Predictions of a model fitted to DFT for real and hypothetical materials (not first-principles results)

tetragonal Rb2NiAl4Si2 in I4/mmm, no. 139 was studied in ML-r2SCAN+rVV10, where its heat of formation equals -0.21 eV atom⁻¹.
monoclinic Hf6Ga6IrRhAu4 in Pm, no. 6 was studied in ML-r2SCAN meta-GGA, where its predicted energy gap equals 0.00 eV.
trigonal ZnTi2CN2 in P-3m1, no. 164 was studied in ML-GGA-PBEsol, where its heat of formation equals -0.93 eV atom⁻¹.
Within ML-r2SCAN meta-GGA, a rhombohedral Ca2BiZrO6(02-21) slab in R3, no. 146 is found to have a γ_surf of 0.90 J/m2.
Within ML-r2SCAN+rVV10 with HSE06 band edges, a film of cubic YB6(111) on trigonal La2O3(01-11) (remark: this method failed a lab check) is found to have a ΦBn of 1.80 eV.
Within ML-r2SCAN meta-GGA, Sc3RuC4 on In2AsP(110) is found to have an energy per unit interface area of -0.24 J/m2.
Within ML-r2SCAN meta-GGA, a rhombohedral Al3Fe7IrPtRh2(10-14) slab in R-3m, no. 166 is found to have a γ_surf of 2.28 J/m2.
Within ML-r2SCAN with HSE06's shift, non-crystalline Si29.9Zr6.1O48N16 (remark: a learned potential made the glass; this method failed a lab check) is found to have a predicted optical gap E_opt from Tauc extrapolation of 4.30 eV.
The (113) surface of La4Mg3Si2 in Amm2 was studied in ML-r2SCAN meta-GGA, where its γ_surf equals 0.86 J/m2.
monoclinic Ba2Cr2Cu4O9 in P2/c, no. 13 (300 K) was studied in ML-r2SCAN meta-GGA, where its lattice thermal conductivity κl in the absence of isotopic disorder equals 3.7 W/m-K.
Within ML-r2SCAN meta-GGA, cubic Yb3Ni6Si2 in Im-3m, no. 229 is found to have a bare plasma frequency ωpl of 1.59 eV.
Within ML-HSE06+SOC, the In0.8125Ga0.1875As0.0625P0.9375/AlSb0.4375As0.5625 heterojunction on InP(001) (remark: this method failed a lab check) is found to have an electron barrier from In0.8125Ga0.1875As0.0625P0.9375 into AlAs0.5625Sb0.4375 of 0.56 eV.
amorphous titanium-phosphorus (66 at.% Ti and 34 at.% P, ρ = 2.391 g/cm³) was studied in ML-r2SCAN meta-GGA (remark: a learned potential made the glass), where its static relative permittivity equals 17.3.
a rhombohedral BaCa2MgZn4(02-21) slab in R-3m, no. 166 was studied in ML-RPBE, where its RPBE-calculated hydrogen adsorption energy ΔE_H* equals -0.34 eV.
Within ML-r2SCAN+rVV10, monolayer GeSe on ZrSiSe is found to have an unrelaxed work of separation W_sep of 0.35 J/m2.
The In_Sn defect in trigonal SrSnTeO6 in P312, no. 149 was studied in ML-r2SCAN with HSE06 band edges (remark: further charges may be stable), where its (0/−) CTL above the VBM equals 1.69 eV.
Within ML-r2SCAN meta-GGA, monoclinic Au8GeS6 in Cm, no. 8 is found to have a CBM effective mass of 0.44 m_0.
Within ML-r2SCAN+rVV10 with HSE06 band edges, orthorhombic Sr3GeO(100) covered by cubic MgAl2O4(111) is found to have a hole barrier from MgAl2O4 into Sr3GeO of -4.64 eV.
orthorhombic Ca3Cu3Ga8 in Immm, no. 71 was studied in ML-r2SCAN+rVV10, where its elastic shear modulus equals 52 GPa.
Within ML-HSE06 hybrid DFT, monoclinic K4PuO4 in C2/m, no. 12 is found to have a predicted energy gap of 2.53 eV.
Within ML-r2SCAN+rVV10, non-crystalline aluminum-carbon-nitrogen-hydrogen (17 at.% Al, 36 at.% C, 26 at.% N and 21 at.% H, ρ = 2.864 g/cm³) (remark: a learned potential made the glass) is found to have a ΔE_form of -0.31 eV atom⁻¹.
Within ML-r2SCAN with HSE06 band edges, interstitial Zr in RaZrO3 in Pm (remark: further charges may be stable) is found to have a (0/−) CTL above the VBM of 4.42 eV.
amorphous Ga14Ge11Te75 was studied in ML-HSE06 hybrid DFT (remark: a learned potential made the glass), where its predicted gap without tail states equals 1.27 eV.
non-crystalline Hf-La-Al-O (cation ratio Hf:La:Al = 47:27:26) was studied in ML-r2SCAN+rVV10 (remark: a learned potential made the glass), where its Young's modulus E equals 119 GPa.